# Approximate values from a learned model for real and hypothetical materials (not simulated directly)

formula, symmetry, system, theory, remark, result
amorphous Si59Mo34La7 oxynitride with 50% N, -, -, ML-r2SCAN with HSE06's shift, a learned potential made the glass; this method failed a lab check, predicted optical band gap Eg from the Tauc plot 3.33 eV
Ca14Zr3Cu6Sb4S17, R-3, -, ML-DFT-HSE06, -, ε∞ 8.2
NiNb2O6, C2/c, "pair of Nb_Ni and Ni_Nb antisite defects, charge: 0", ML-DFT-r2SCAN, -, formation energy of a pair of neighbouring anti-site defects 1.96 eV
Ba2Cd3Ag10Sn5Se15O5, P3, -, ML-r2SCAN+rVV10, without LO-TO splitting, highest-frequency Γ mode without LO–TO splitting 625 1/cm
Ru3P4, C2/m, -, ML-DFT-PBEsol, -, room-temperature resistivity 47 micro-ohm cm
CrSe2 in bilayer form, -, -, ML-r2SCAN+rVV10, this method failed a lab check, work of adhesion 0.441 J/m^2
amorphous Sc39Si38Al17La6 oxynitride with 21% N, -, -, an ML model of a learned potential, -, mass density (ρ) 3.43 g cm⁻³
Sr3Ga2As4, C2/c, Ga self-interstitial, ML-DD-RSH-CAM, further charges may be stable, (+1/0) thermodynamic transition level above the valence band edge 1.17 eV
amorphous S79Al21 oxynitride with 37% N, -, -, ML-DFT-HSE06, a learned potential made the glass, predicted band gap Eg including band-tail states 4.07 eV
Zr8Ir, I4/mmm, (211) face, ML-DFT-PBEsol, -, E_surf 1.76 J/m^2
"InAlAs (In content 56.25%)/HgZnSe (Hg content 37.5%), strained to InP (001)", -, -, ML-HSE06 + spin-orbit coupling, this method failed a lab check, ΔEv (In0.5625Al0.4375As relative to Hg0.375Zn0.625Se) 0.31 eV
Ag4Mo7S16, R3m, -, ML-DFT-r2SCAN, -, formation energy -0.73 eV per atom
CrGeAs, Pmn21, (010) face, an ML model of the study of adsorption in HSE06 (starting from r2SCAN+rVV10's structures), -, E_ads of CO (HSE06) -0.98 eV
VSi2/c-BN(110) Schottky contact, -, -, ML-DFT-r2SCAN, -, interfacial energy γ 3.99 J/m^2
(La2O3)0.53(Bi2O3)0.47 glass, -, -, ML-r2SCAN with HSE06's shift, a learned potential made the glass; this method failed a lab check, predicted optical band gap Eg from the Tauc plot 3.29 eV
"Ta2Co/Si(111) Schottky contact, with Sb segregated at the interface", -, -, ML-DFT-r2SCAN, -, interfacial energy γ 0.44 J/m^2
ScO(NO3), I4, "(101) face, from the bulk band edges", ML-DFT-r2SCAN, -, ionization energy 8.10 eV
P63mc BeO(10-10) on F-43m TiCoSb(110), -, -, ML-r2SCAN+rVV10, this method failed a lab check, interfacial work of separation 0.95 J/m^2
Rb2Cd(SeO3)2, R-3m, -, ML-DFT-r2SCAN, -, ε∞ 3.03
W2Si, I4/mcm, -, ML-DFT-r2SCAN, -, bulk elastic modulus 291 GPa
NaCuGe, I4/mmm, (001) face, ML-RPBE, -, RPBE adsorption energy of C 4.09 eV
Mg2Rh2Ag, C2/c, -, ML-DFT-r2SCAN, -, plasma frequency 3.40 eV
AgInW2S8, C2/c, -, ML-DFT-r2SCAN, -, shear modulus G 13.2 GPa
Cr9V7N2, P-6m2, -, ML-DFT-PBEsol, -, room-temperature resistivity 35.1 micro-ohm cm
amorphous Cu58Sn22Ta20 oxide, -, -, ML-r2SCAN+rVV10, a learned potential made the glass, formation energy -1.88 eV per atom
bilayer CoS, -, -, ML-r2SCAN+rVV10, this method failed a lab check, work of adhesion 0.412 J/m^2
Zr, P63/mmc, dilute Pt solute, ML-DFT-r2SCAN, -, heat of solution ΔH_sol from the pure element -1.28 eV
K4Mg3MnF12, Im-3m, -, ML-DFT-HSE06, -, predicted band gap 6.07 eV
Zr22Ag11Te41Se26 glass (at.%), -, -, ML-r2SCAN with HSE06's shift, a learned potential made the glass; this method failed a lab check, predicted optical band gap Eg from the Tauc plot 0.99 eV
Ba7MgInAgAu5, P31m, -, ML-DFT-r2SCAN, -, formation energy -0.59 eV per atom
Ge19As71Se10 glass (at.%), -, -, ML-DFT-r2SCAN, a learned potential made the glass, dielectric constant κ (static) 16.2
Ca3Zn9Ge2, Immm, (011) face, ML-DFT-r2SCAN, -, E_surf 0.89 J/m^2